Calculated results with some random noise added

| compound | case | theory | remark | transition level below conduction band (0/-2) [eV] |
|---|---|---|---|---|
| monoclinic hafnium dioxide | (Ba_{Hf} + Si_{Hf}) complex | approximate hybrid DFT (HSE06) | the host may rearrange around Ba_Hf–Si_Hf(0) | 3.51 |